Surrogate-model predictions

* Bi (01-12)/Cu<sub>3</sub>NbS<sub>4</sub> (110) stack: ML-r²SCAN+rVV10 (remark: this method failed a lab check: work of separation) work of separation per unit area 0.52 J/m²
* Ga (111)/CoGa (110) stack: ML-r²SCAN+rVV10 work of separation per unit area 2.26 J/m²
* P42/nmc HfO2(001) on Fm-3m NaI(100): ML-r²SCAN+rVV10 work of separation per unit area 0.34 J/m²
* Cu (111)/ZrMo<sub>2</sub> (100) stack: ML-r²SCAN+rVV10 work of separation per unit area 3.45 J/m²
* Zr<sub>2</sub>Si (101)/BeF<sub>2</sub> (10-10) stack: ML-r²SCAN+rVV10 (remark: this method failed a lab check: work of separation) work of separation per unit area 0.89 J/m²
* AgGaTe<sub>2</sub> (101)/Bi<sub>2</sub>GeTe<sub>4</sub> (0001) stack: ML-r²SCAN+rVV10 work of separation per unit area 0.22 J/m²
* Tl(0001) on ZnAl2O4(001) (spinel structure): ML-r²SCAN+rVV10 (remark: this method failed a lab check: a work of adhesion's change between two substrates) interface separation energy 0.47 J/m²
* FeAl<sub>6</sub> (100)/NiB (110) stack: ML-r²SCAN+rVV10 work of separation per unit area 3.24 J/m²